Approximate values: calculated results with some random noise added.

Question: For Ag with In in solid solution (750 K), what is the segregation energy at the deepest site in approximate r2SCAN? Answer: -0.15 eV.
The approximate r2SCAN prediction for the segregation energy at the deepest site of Co with Mg in solid solution (400 K) is about -1.1 eV.
With approximate r2SCAN, the segregation energy at the deepest site for W with Co in solid solution (900 K) is about -1.90 eV.
According to approximate r2SCAN, the segregation energy at the deepest site for Ni with Te in solid solution (800 K) equals about -1.23 eV.
Property: segregation energy at the deepest site; system: Au with Mo in solid solution (900 K); approximate r2SCAN value: about -0.24 eV.
For Ca in Pt at 850 K, the segregation energy at the deepest site at the approximate r2SCAN level of theory is -1.5 eV.
[approximate r2SCAN] The segregation energy at the deepest site for W with Ir in solid solution (600 K) is -2.29 eV.
For Ga in Au at 650 K, we find the approximate r2SCAN segregation energy at the deepest site to be -0.24 eV.
Next is Pt with Ti in solid solution (500 K), where approximate r2SCAN puts the segregation energy at the deepest site at -0.02 eV.
Going by approximate r2SCAN, the segregation energy at the deepest site for Ru with Li in solid solution (700 K) should be -0.53 eV.
Turning to Au in Ru at 900 K, the approximate r2SCAN segregation energy at the deepest site amounts to about -0.81 eV.
Method: approximate r2SCAN; property: segregation energy at the deepest site; structure: Pd with Zr in solid solution (850 K); value: -0.1 eV.
Within approximate r2SCAN, the segregation energy at the deepest site for Ti with Cr in solid solution (450 K) comes to about -0.2 eV.
Q: What is the approximate r2SCAN segregation energy at the deepest site for Ag with Bi in solid solution (500 K)? A: about -0.80 eV.
Result for W with Ge in solid solution (400 K), approximate r2SCAN level, segregation energy at the deepest site: -1.79 eV.
The approximate r2SCAN number for the segregation energy at the deepest site of Pd with Hf in solid solution (900 K) is about -0.06 eV.
Checked the approximate r2SCAN segregation energy at the deepest site for Cl in Ag at 900 K and got about -0.7 eV.
Our approximate r2SCAN estimate of the segregation energy at the deepest site for Sn in Rh at 400 K is about -0.54 eV.
